| compound | symmetry | case | theory | remark | result |
|---|---|---|---|---|---|
| Li2 Pb1 S2 | P-3m1 | point defect P(S) | an ML model of the study of a defect (r²SCAN, against HSE06's band edges, with one trapped carrier's self-interaction removed) | further charges may be stable | defect formation energy at mid-gap under the most favorable growth conditions 0.67 eV |
| H6 Ir1 Na1 Tl2 | Fm-3m | point defect V(Na), defect formation energy minimized over growth conditions | ML-r²SCAN with HSE06 band edges | further charges may be stable | defect formation energy E^f for a mid-gap Fermi level 0.78 eV |
| Co2 Ge3 Te3 | R-3 | point defect F(Te), defect formation energy minimized over growth conditions | ML-r²SCAN with HSE06 band edges | further charges may be stable | defect formation energy E^f for a mid-gap Fermi level 2.15 eV |
| CaGeSiO5 | C2/c | Cr on Ge's site, in the growth that favours it most | ML-r²SCAN with HSE06 band edges | further charges may be stable | defect formation energy E^f for a mid-gap Fermi level 0.29 eV |
| La3 O7 Ta1 | Cmcm | point defect Ba(La) | an ML model of the study of a defect (r²SCAN, against HSE06's band edges, with one trapped carrier's self-interaction removed) | further charges may be stable | defect formation energy at mid-gap under the most favorable growth conditions -0.04 eV |
| Li4GeO4 | Cmcm | Ti on Li's site, in the growth that favours it most | ML-r²SCAN with HSE06 band edges | further charges may be stable | defect formation energy E^f for a mid-gap Fermi level 2.39 eV |
| C12H18O4 | P-1 | point defect V(O), defect formation energy minimized over growth conditions | ML-r²SCAN with HSE06 band edges | further charges may be stable | defect formation energy E^f for a mid-gap Fermi level 0.77 eV |
| Ag2 Ge1 Hg1 S2 Te2 | C2 | point defect O(Te), defect formation energy minimized over growth conditions | ML-r²SCAN+rVV10 with HSE06 band edges | further charges may be stable | defect formation energy E^f for a mid-gap Fermi level 1.18 eV |
| Be1 Cd6 Mg1 S4 Te4 | Pm | point defect Te(Cd), defect formation energy minimized over growth conditions | ML-r²SCAN+rVV10 with HSE06 band edges | further charges may be stable | defect formation energy E^f for a mid-gap Fermi level 1.61 eV |
| orthorhombic potassium calcium trifluoride | Pnma | point defect Y(Ca), defect formation energy minimized over growth conditions | ML-r²SCAN with HSE06 band edges | further charges may be stable | defect formation energy E^f for a mid-gap Fermi level -2.44 eV |
| BInN2 | I-42d | interstitial H, in the growth that favours it most | ML-r²SCAN with HSE06 band edges | further charges may be stable | defect formation energy E^f for a mid-gap Fermi level 0.96 eV |
| Ag1 Al1 Hg2 S4 | I-42m | point defect Mo(Ag), defect formation energy minimized over growth conditions | ML-r²SCAN with HSE06 band edges | further charges may be stable | defect formation energy E^f for a mid-gap Fermi level 1.37 eV |
| As1 Ga4 Mg1 P5 Sn1 | P1 | point defect V(Ga), defect formation energy minimized over growth conditions | ML-r²SCAN+rVV10 with HSE06 band edges | further charges may be stable | defect formation energy E^f for a mid-gap Fermi level 2.63 eV |
| AlTi15O32 | C2 | interstitial H | an ML model of the study of a defect (r²SCAN, against HSE06's band edges) | further charges may be stable | defect formation energy at mid-gap under the most favorable growth conditions -0.48 eV |
| ZnSe | P63mc | Cl on Se's site | an ML model of the study of a defect (r²SCAN, against HSE06's band edges, with one trapped carrier's self-interaction removed) | further charges may be stable | defect formation energy at mid-gap under the most favorable growth conditions 0.24 eV |
| Hg2 Mg1 S3 | Imm2 | point defect Li(Hg) | an ML model of the study of a defect (r²SCAN+rVV10, against HSE06's band edges, with one trapped carrier's self-interaction removed) | further charges may be stable | defect formation energy at mid-gap under the most favorable growth conditions 0.33 eV |
| Ga1 Mg3 N3 | P63/m | point defect Ga(i), defect formation energy minimized over growth conditions | ML-r²SCAN with HSE06 band edges | further charges may be stable | defect formation energy E^f for a mid-gap Fermi level 2.91 eV |
| As1 Ba2 Sb1 Sn1 | P21/m | point defect Sb(Ba), defect formation energy minimized over growth conditions | ML-r²SCAN+rVV10 with HSE06 band edges | further charges may be stable | defect formation energy E^f for a mid-gap Fermi level 1.50 eV |
| magnesium metasilicate (MgSiO3) | I41/a | point defect Mg(Si), defect formation energy minimized over growth conditions | ML-r²SCAN with HSE06 band edges | further charges may be stable | defect formation energy E^f for a mid-gap Fermi level 1.44 eV |
| N4 Si1 Sn1 Zn2 | Pmn21 | point defect Fe(Sn) | an ML model of the study of a defect (r²SCAN, against HSE06's band edges) | further charges may be stable | defect formation energy at mid-gap under the most favorable growth conditions 1.37 eV |
| Ca1 N2 Sn1 Zn1 | P21/c | point defect V(Zn), defect formation energy minimized over growth conditions | ML-r²SCAN with HSE06 band edges | further charges may be stable | defect formation energy E^f for a mid-gap Fermi level 2.00 eV |
| La3YO6 | R-3 | interstitial H | an ML model of the study of a defect (r²SCAN, against HSE06's band edges) | further charges may be stable | defect formation energy at mid-gap under the most favorable growth conditions 0.80 eV |
| Na1 Sn1 | C2/c | point defect Ge(Sn), defect formation energy minimized over growth conditions | ML-r²SCAN with HSE06 band edges | further charges may be stable | defect formation energy E^f for a mid-gap Fermi level 0.03 eV |
| Cd1 Cu2 O2 Se2 Si1 | Fmm2 | point defect V(O), defect formation energy minimized over growth conditions | ML-r²SCAN+rVV10 with HSE06 band edges | further charges may be stable | defect formation energy E^f for a mid-gap Fermi level 1.91 eV |